Estimated by a model fitted to DFT

Formula & Functional & Work of separation [J/m²] \\
\hline
Pbcn W2C(010) on Ibam V6Si5(010) & surrogate r2SCAN+rVV10 & 4.77 \\
tetragonal CuBSe$_2$ (110)/rhombohedral Bi$_2$Te$_2$S (0001) junction & surrogate r2SCAN+rVV10 & 0.27 \\